Estimates, from a fitted model

Columns: ML-estimated band gap [eV]; ML-estimated hardness [HV]; ML-estimated thermal conductivity [W/(cm K)]
YNaTe3Cd: 1.8, 130, 0.009
Zn0.99Cd0.01Te (F-43m, No. 216): 2.3, 110, 0.09
RbNd(GeO3)2: 4.6, 627, 0.020
Sr0.1Ca2.9Mn2O7: 1.4, 900, 0.028
Cd0.22Ca0.78O: 4.4, 562, 0.067
Ba2Mg2O2Te2Zn: 2.8, 330, 0.017
Ag2CdSiTe4: 1.4, 170, 0.0057
NaSrB5O9: 4.9, 631, 0.024